Estimated by a model fitted to DFT

{"compound": "2H-WS2", "space_group": "P63/mmc, No. 194", "system": "strontium-boron pair (Sr_{W}–B_{W})", "method": "surrogate HSE", "remark": "shallow levels aren't counted", "(-1/0) level relative to the valence band maximum [eV]": 0.35}
{"compound": "wurtzite AlN", "space_group": "P63mc", "system": "Mo on Al's site next to interstitial Mn", "method": "ML-predicted HSE", "remark": "shallow levels aren't counted", "(-2/-1) level relative to the valence band maximum [eV]": 5.3}
{"compound": "diamond cubic Si", "space_group": "Fd-3m, No. 227", "system": "copper-chromium pair (Cu_{i}–Cr_{i})", "method": "ML-estimated HSE", "binding energy of the complex for neutral defects (energy cost of separating the pair) [eV]": 0.66}
{"compound": "rhombohedral LaAlO3", "system": "N_{i} diffusion, 1- charge state", "method": "surrogate HSE", "migration barrier [eV]": 1.49}
{"compound": "InGaZnO4", "space_group": "P2/m, No. 10", "system": "potassium-aluminum pair (K_{In}–Al_{In}), an ordered alloy", "method": "surrogate HSE", "binding energy of the complex for (Al_{In}-K_{In})^{×} formed from Al_{In}^{×} + K_{In}^{×} (energy cost of separating the pair) [eV]": 0.67}
{"compound": "alpha-Al2O3", "space_group": "R-3c, No. 167", "system": "yttrium-lithium pair (Y_{Al}–Li_{Al})", "method": "surrogate HSE", "binding energy of the complex for neutral defects (energy cost of separating the pair) [eV]": 0.74}
{"compound": "zinc-blende GaAs", "system": "vacancy-arsenic pair (V_{As}–As_{Ga})", "method": "estimated HSE", "remark": "shallow levels aren't counted", "(-1/0) level relative to the valence band maximum [eV]": 0.93}
{"compound": "bixbyite In2O3", "system": "Fe_{i} diffusion, 1+ charge state", "method": "ML-estimated r²SCAN", "migration barrier [eV]": 0.57}
{"compound": "rutile (TiO2)", "system": "pair made of vanadium at an interstitial site and beryllium at an interstitial site", "method": "ML-predicted HSE", "binding energy of the complex for (Be_{i}-vanadium_{i})^{•} formed from Be_{i}^{•} + vanadium_{i}^{×} (energy cost of separating the pair) [eV]": 0.35}
{"compound": "β-Ga2O3", "system": "vacancy-tantalum pair (V_{Ga}–Ta_{Ga})", "method": "ML-estimated HSE", "binding energy of the complex for neutral defects (energy cost of separating the pair) [eV]": 5.85}
{"compound": "rutile GeO2", "system": "cobalt-antimony pair (Co_{i}–Sb_{Ge})", "method": "ML-predicted HSE", "remark": "shallow levels aren't counted", "(0/+1) level relative to the valence band maximum [eV]": 3.63}
{"compound": "MgO", "space_group": "Fm-3m", "system": "As migration by the vacancy mechanism, rock-salt, on O's site, paired with a vacancy of O, charge +1", "method": "ML-predicted r²SCAN", "migration barrier [eV]": 3.18}
{"compound": "wurtzite ZnO", "system": "manganese-iron pair (Mn_{Zn}–Fe_{Zn})", "method": "ML-estimated HSE", "binding energy of the complex for (Fe_{Zn}-Mn_{Zn})^{•} formed from Fe_{Zn}^{•} + Mn_{Zn}^{×} (energy cost of separating the pair) [eV]": 0.3}
{"compound": "hexagonal La2O3", "system": "silicon-rhenium pair (Si_{La}–Re_{La})", "method": "ML-estimated HSE", "remark": "shallow levels aren't counted", "(+2/+3) level relative to the valence band maximum [eV]": 3.21}
{"compound": "h-BN", "space_group": "P63/mmc", "system": "Cl on N's site next to F on N's site", "method": "ML-predicted HSE", "binding energy of the complex for (Cl_{N}-F_{N})′ formed from Cl_{N}^{×} + F_{N}′ (energy cost of separating the pair) [eV]": 2.21}
{"compound": "molybdenite (MoS2)", "space_group": "P63/mmc, No. 194", "system": "scandium-germanium pair (Sc_{Mo}–Ge_{Mo})", "method": "ML-estimated HSE", "binding energy of the complex for (Ge_{Mo}-Sc_{Mo})′′′ formed from Ge_{Mo}′ + Sc_{Mo}′′ (energy cost of separating the pair) [eV]": -0.46}
{"compound": "monoclinic HfO2", "system": "hafnium-copper pair (Hf_{i}–Cu_{i})", "method": "ML-predicted HSE", "remark": "shallow levels aren't counted", "(-2/-1) level relative to the valence band maximum [eV]": 5.48}
{"compound": "3C-SiC", "system": "V_{C}-mediated Fe_{C} diffusion, 1- charge state", "method": "surrogate r²SCAN", "migration barrier [eV]": 4.26}
{"compound": "diamond-cubic Ge", "space_group": "Fd-3m", "system": "Cu on Ge's site next to P on Ge's site", "method": "ML-predicted HSE", "remark": "shallow levels aren't counted", "(-2/0) level's depth below the conduction band minimum [eV]": 0.41}
{"compound": "tetragonal SrTiO3", "system": "Ni_{i} diffusion, 2+ charge state", "method": "ML-estimated r²SCAN", "migration barrier [eV]": 1.81}
{"compound": "zinc-blende GaP", "system": "N_{i} diffusion, neutral charge state", "method": "surrogate r²SCAN", "migration barrier [eV]": 1.31}
{"compound": "zinc-blende BAs", "system": "Cu_{i} diffusion, 2+ charge state", "method": "surrogate HSE", "migration barrier [eV]": 1.32}
{"compound": "ZnTe", "space_group": "F-43m", "system": "S migration by the vacancy mechanism, zinc-blende, on Te's site, paired with a vacancy of Te, charge +1", "method": "estimated r²SCAN", "migration barrier [eV]": 1.72}
{"compound": "cuprite (Cu2O)", "system": "iron-fluorine pair (Fe_{i}–F_{i})", "method": "surrogate HSE", "binding energy of the complex for (F_{i}-Fe_{i})^{×} formed from F_{i}′ + Fe_{i}^{•} (energy cost of separating the pair) [eV]": 0.93}